Machine-learning estimates, not calculations

fcc Pd(100) grown on tetragonal WSi2(001); estimated r2SCAN+rVV10; work per unit area to separate the interface into two free surfaces 4.83 J/m^2
L10 MnPt(101) grown on tetragonal CoPt(001); estimated r2SCAN+rVV10; work per unit area to separate the interface into two free surfaces 4.14 J/m^2
cubic LuMg(100) grown on cubic LaRh2(100); estimated r2SCAN+rVV10; work per unit area to separate the interface into two free surfaces 3.8 J/m^2
trigonal TiSe2(0001) grown on rhombohedral KDyS2(10-14); estimated r2SCAN+rVV10 (remark: this method failed a lab check: work of separation); work per unit area to separate the interface into two free surfaces 0.32 J/m^2
cubic Nb3Al2C(110) grown on hexagonal AuSn(10-11); estimated r2SCAN+rVV10; work per unit area to separate the interface into two free surfaces 2.74 J/m^2
Pnma Ir2Si(010) on R-3m CaCN2(01-12); estimated r2SCAN+rVV10 (remark: this method failed a lab check: work of separation); work per unit area to separate the interface into two free surfaces 1.01 J/m^2
bcc Mo(100) grown on orthorhombic Ba2PdF6(100); estimated r2SCAN+rVV10 (remark: this method failed a lab check: work of separation); work per unit area to separate the interface into two free surfaces 1.48 J/m^2
C15 MgCu2(100) grown on cubic PtAl(100); estimated r2SCAN+rVV10; work per unit area to separate the interface into two free surfaces 3.13 J/m^2
D022 NbGa3(112) grown on orthorhombic ScSi(111); estimated r2SCAN+rVV10; work per unit area to separate the interface into two free surfaces 2.45 J/m^2
Ag(001)/MoB(112) interface; estimated r2SCAN+rVV10 (remark: this method has passed no lab check, and failed one on pairs that react); reversible work per unit area to separate the interface into two free surfaces 2.32 J/m^2
Pnma IrGe(101) on Pnma Ca2Ge(001); estimated r2SCAN+rVV10 (remark: this method failed a lab check: work of separation); work per unit area to separate the interface into two free surfaces 2.19 J/m^2
CoAl(110)/Sb2O3(100) interface; estimated r2SCAN+rVV10 (remark: this method failed a lab check: a work of adhesion's change between two substrates); reversible work per unit area to separate the interface into two free surfaces 0.69 J/m^2
orthorhombic CaAg(010) grown on trigonal SiTe2(01-11); estimated r2SCAN+rVV10; work per unit area to separate the interface into two free surfaces 1.54 J/m^2
cubic Ir(100) grown on D0a TaNi3(100); estimated r2SCAN+rVV10; work per unit area to separate the interface into two free surfaces 5.67 J/m^2
zinc-blende ZnTe(111)B grown on cubic GaSb(111)A; estimated r2SCAN+rVV10; work per unit area to separate the interface into two free surfaces 1.22 J/m^2
TiSi2(001) [Fddd] grown on hexagonal TaB2(0001); estimated r2SCAN+rVV10; work per unit area to separate the interface into two free surfaces 4.78 J/m^2
cubic Ti2C(111) grown on cubic V3Sb(111); estimated r2SCAN+rVV10; work per unit area to separate the interface into two free surfaces 4.38 J/m^2
Pd(001)/Sc2Si2O7(110) interface; estimated r2SCAN+rVV10 (remark: this method failed a lab check: a work of adhesion's change between two substrates); reversible work per unit area to separate the interface into two free surfaces 0.98 J/m^2
Pd(111)/N-terminated tungsten carbide-structured TaN(10−12) interface; estimated r2SCAN+rVV10 (remark: this method has passed no lab check, and failed one on pairs that react); reversible work per unit area to separate the interface into two free surfaces 2.41 J/m^2
rhombohedral Ba2PCl(10-14) grown on orthorhombic Ca2Si(100); estimated r2SCAN+rVV10; work per unit area to separate the interface into two free surfaces 1 J/m^2
hexagonal Ta2AlC(0001) grown on hexagonal TaSi2(0001); estimated r2SCAN+rVV10; work per unit area to separate the interface into two free surfaces 5.29 J/m^2
hexagonal Tc(0001) grown on orthorhombic Ru2Si(100); estimated r2SCAN+rVV10; work per unit area to separate the interface into two free surfaces 4.86 J/m^2
hcp Os(0001) grown on orthorhombic Li2PdO2(001); estimated r2SCAN+rVV10 (remark: this method failed a lab check: work of separation); work per unit area to separate the interface into two free surfaces 0.99 J/m^2
orthorhombic SrSn(010) grown on δ-Ni2Si(101); estimated r2SCAN+rVV10; work per unit area to separate the interface into two free surfaces 1.64 J/m^2
Cr(110)/corundum-structured Ga2O3(11−20) interface; estimated r2SCAN+rVV10 (remark: this method failed a lab check: a work of adhesion's change between two substrates); reversible work per unit area to separate the interface into two free surfaces 2.76 J/m^2
P63/mmc Ti2GaN(10-11) on Pa-3 MgSe2(100); estimated r2SCAN+rVV10 (remark: this method failed a lab check: work of separation); work per unit area to separate the interface into two free surfaces 2.24 J/m^2
tetragonal Ni3P(110) grown on cubic Ir(111); estimated r2SCAN+rVV10; work per unit area to separate the interface into two free surfaces 3.54 J/m^2
cubic Yb(110) grown on hexagonal Ru(10-11); estimated r2SCAN+rVV10; work per unit area to separate the interface into two free surfaces 2.72 J/m^2
R-3m AgInO2(01-12) on Fm-3m MgO(100); estimated r2SCAN+rVV10; work per unit area to separate the interface into two free surfaces 0.93 J/m^2
Fm-3m Pb(111) on Pnnm Ti2Se(110); estimated r2SCAN+rVV10; work per unit area to separate the interface into two free surfaces 2.02 J/m^2
cubic Nb3Al2C(110) grown on orthorhombic ScAlO3(100); estimated r2SCAN+rVV10 (remark: this method failed a lab check: work of separation); work per unit area to separate the interface into two free surfaces 1.94 J/m^2
Pbcn W2C(101) on Im-3m Li(110); estimated r2SCAN+rVV10; work per unit area to separate the interface into two free surfaces 2.67 J/m^2